Within ML-r2SCAN, a neutral In vacancy defect (Vac_In) in Dy2Ni2In in Cmmm, no. 65 (In-rich limit) is found to have a formation energy of 2.3 eV.
Within ML-r²SCAN+rVV10, CsPrS2 in R-3m is found to have a bulk modulus of 43 GPa.
Within ML-r2SCAN, the (101) surface of AcY4Ag5 in P4/mmm is found to have a surface energy of 1.1 J/m2.
BP (110) (zinc blende structure) covered by CuPd (110) was studied in ML-r²SCAN+rVV10 with HSE06 band edges, where its electron barrier equals 1.4 eV.